{"compound": "Y2MgGeO6", "space_group": "R3, #146", "method": "ML-HSE06", "remark": "without LO-TO splitting", "highest zone-center phonon frequency [cm⁻¹]": 687}
{"compound": "silicon aluminum magnesium oxide glass (Al/(Si+Al+Mg) = 0.29, Mg/(Si+Al+Mg) = 0.2)", "method": "ML-r2SCAN", "remark": "a learned potential made the glass", "predicted gap with tail states [eV]": 4.40}
{"compound": "Nb2AgF12 (2L)", "method": "ML-r²SCAN+rVV10", "remark": "this method failed a lab check", "work of separation [J/m²]": 0.255}
{"compound": "Fe2TeO6", "space_group": "P321, #150", "system": "iron-site vacancy, at the defect's most favorable μ limit", "method": "ML-r²SCAN+rVV10 with HSE06 band edges", "remark": "further charges may be stable", "formation energy with Fermi level in mid gap [eV]": 4.12}
{"compound": "WN/Si(111) Schottky junction", "method": "ML-r²SCAN with HSE06 band edges", "remark": "this method failed a lab check", "electron barrier [eV]": 0.32}
{"compound": "Ti2SO6", "space_group": "C2/c, #15", "method": "ML-HSE06", "remark": "without LO-TO splitting", "highest zone-center phonon frequency [cm⁻¹]": 1058}
{"compound": "ordered ZnS0.2Se0.8", "space_group": "P3m1, #156", "method": "ML-r²SCAN+rVV10", "bulk modulus [GPa]": 70}
{"compound": "Ba3HfO5", "space_group": "I4/mcm, #140", "method": "ML-HSE06", "electronic permittivity": 3.59}
{"compound": "hafnium tantalum boron oxide glass (Ta/(Hf+Ta+B) = 0.35, B/(Hf+Ta+B) = 0.05)", "method": "ML-r²SCAN+rVV10", "remark": "a learned potential made the glass", "formation energy [eV/atom]": -3.41}
{"compound": "MgTiCl6", "space_group": "P-31m, #162", "method": "ML-r²SCAN+rVV10", "shear modulus [GPa]": 10.8}
{"compound": "DyBi2O4I", "space_group": "P4/mmm, #123", "system": "substitutional zirconium on the bismuth site", "method": "ML-DD-RSH-CAM", "remark": "further charges may be stable; 4f levels left out", "transition level above valence band (+1/0) [eV]": 2.48}
{"compound": "ZnS0.5625Te0.4375/In0.125Al0.625Ga0.25As on GaAs(001)", "method": "ML-HSE06 + spin-orbit coupling", "remark": "this method failed a lab check", "electron barrier from the first layer into the second [eV]": -0.03}